Estimated by a model fitted to DFT

When a Li atom occupying a Be site beside a Cd_Be substitution in wurtzite BeO is calculated with ML-HSE06, the fixed-charge binding energy (q = +1) is 0.57 eV.
When the Mn_W-Nb_W pair in 2H-WS2 [P63/mmc] is calculated with ML-estimated HSE06, the pair binding energy for a Fermi level at the conduction band's bottom is -0.58 eV.
We ran surrogate HSE06 on migration of interstitial aluminum in ZrO2 [P21/c] (monoclinic, charge +1) and found that its activation energy for migration is 2.49 eV.
We ran surrogate HSE06 on La on Si's site next to Ti on Si's site in β-Si3N4 (remark: shallow levels aren't counted) and found that its thermodynamic charge transition level (+1/0) from the valence band is 0.67 eV.
When vanadium hopping between interstitial positions in Y₂O₃ [Ia-3] (bixbyite, q = +3) is calculated with ML-estimated HSE06, the migration barrier is 1.99 eV.
When a complex of B substituting for C and one Fe atom in an interstitial position at nearest-neighbour separation in diamond is calculated with ML-HSE06, the neutral complex dissociation energy is 5.19 eV.
We ran ML-predicted HSE06 on the Lu_Si-Zn_Si complex in zircon, ZrSiO4 and found that its neutral complex dissociation energy is 0.76 eV.
We ran surrogate HSE06 on the V_Hf defect adjacent to an interstitial O atom in HfO2 [Pca21] (remark: shallow levels aren't counted) and found that its position of the -2/-4 level above the VBM is 2.31 eV.
We ran ML-estimated HSE06 on a defect pair of phosphorus substituting for oxygen and a vanadium interstitial defect in indium gallium zinc oxide [P2/m] (atomically ordered alloy) (remark: shallow levels aren't counted) and found that its transition level above valence band (+8/+6) is 0.6 eV.
When the Cu_Si-Cu_i complex in hafnon, HfSiO4 is calculated with surrogate HSE06 (remark: shallow levels aren't counted), the -1/-2 transition level relative to the CBM (downward) is 3.35 eV.
We ran estimated r2SCAN on the Ni interstitial, q = 0 in zinc-blende InP and found that its migration enthalpy is 0.76 eV.
When the Si-on-Cd substitution with Mo on the Cd sublattice as its nearest neighbour in zinc-blende CdTe [F-43m] is calculated with ML-estimated HSE06, the stabilization energy of the pair in Mo_Cd(0) + Si_Cd(0) → Mo_Cd–Si_Cd(0) is 0.23 eV.
When a complex of Ca replacing an Al atom and interstitial O in wurtzite AlN is calculated with ML-HSE06, the binding energy (positive if they attract) (Fermi level at the valence band's top) is 0.77 eV.
We ran surrogate HSE06 on Ge on Hf's site next to interstitial H in Hf0.5Zr0.5O2 in hafnia's polar orthorhombic form, with Hf and Zr in alternate (001) planes and found that its binding energy with pair and constituents neutral is 1.33 eV.
We ran ML-HSE06 on arsenic at a germanium site next to chlorine in place of one germanium atom in germanium (remark: shallow levels aren't counted) and found that its thermodynamic +1/0 level above the valence band is 0.46 eV.
We ran ML-estimated HSE06 on Ga_Al with a neighbouring V_Al with charge -3 in AlAs (zinc-blende) and found that its migration barrier is 1.99 eV.
We ran estimated r2SCAN on the +3 state of O-site I with an adjacent O vacancy in ZnO [P63mc] (wurtzite) and found that its migration energy is 1.89 eV.
When a vacancy of C next to interstitial F in 4H-SiC is calculated with estimated HSE06, the complex binding energy, v_C(0) + F_i(-1) → v_C–F_i(-1) is 1.97 eV.
We ran ML-estimated HSE06 on C on Ge's site next to Sc on Ge's site in quartz-type GeO2 and found that its binding energy (positive if they attract) (C_Ge(+1) + Sc_Ge(+1) → C_Ge–Sc_Ge(+2)) is 0.89 eV.
We ran ML-HSE06 on a complex of a Ge atom occupying a Mo site and Lu at a Mo site in 2H-MoS2 and found that its fixed-charge binding energy (q = -1) is 0.2 eV.
When substitutional Zn on the Ga sublattice beside a Ba_Ga substitution in alpha-GaN is calculated with ML-estimated HSE06 (remark: shallow levels aren't counted), the energy of the +1/0 transition above the valence band top is 0.26 eV.
We ran ML-predicted HSE06 on Y on the Al site beside In substituting for Al in θ-Al2O3 and found that its binding energy (positive if they attract) (In_Al(0) + Y_Al(+1) → In_Al–Y_Al(+1)) is 0.05 eV.
When the -1 state of interstitial Al atoms in Si [Fd-3m] (diamond-cubic) is calculated with ML-r2SCAN, the rate-limiting migration barrier is 0.97 eV.
We ran ML-estimated HSE06 on a nearest-neighbor pair of Zr replacing a Zn atom and Li on the Zn site in zinc-blende ZnSe and found that its binding energy (positive if they attract) (Li_Zn(-1) + Zr_Zn(+1) → Li_Zn–Zr_Zn(0)) is 0.44 eV.